crystal, space group, method, result
C5H7N3OS2, P-1, ML-DFT-r2SCAN, phonon free energy at 298 K 175 meV atom⁻¹
AlInO6W, #102, ML-DFT-r2SCAN, ab-plane effective electron mass 1.40 mₑ